ML-r2SCAN meta-GGA gives Ti2Sr2B2O9 (Imma) an electronic part of the relative permittivity (ε_el) of 4.24.
ML-r2SCAN with HSE06 band edges gives Ba on Au's site in Y3Au3Sb4 (I-43d) (in the growth that favours it most) (remark: further charges may be stable) an energy of defect formation with the Fermi level at the gap centre of 6.40 eV.
ML-HSE06 + SOC predicts that In0.625Al0.375As/Al0.5625Ga0.4375As0.3125P0.6875 on InAs(001) (remark: this method failed a lab check) has a ΔE_v (first layer relative to the second layer) of -0.04 eV.
ML-r2SCAN meta-GGA gives melt-quenched amorphous Si0.66Mg0.26Sc0.08O1.7 (remark: a learned potential made the glass) a zero-frequency dielectric constant of 6.15.
ML-r2SCAN meta-GGA predicts that amorphous HfO2 with an Al3Cu overlayer (remark: a learned potential made the glass) has a rigid work of separation of 1.97 J/m².
ML-r2SCAN meta-GGA gives (Sn,Sr)O_x-inserted amorphous SiO2/HfO2 (inserted cations: 75% Sn, 25% Sr) (remark: a learned potential made the glass; this method failed a lab check; the HfO2 is largely crystalline) a ΔVt of -0.348 V.
ML-r2SCAN, quasi-harmonic to first order predicts that BiRbSiS4 (P21/c) has a direction-averaged linear expansion coefficient α_L(300 K) computed with the r2SCAN functional of 23.1 ×10⁻⁶ K⁻¹.
ML-r2SCAN+U predicts that MgLi4O3 (C2/m) has a predicted VBM–CBM gap of 5.61 eV.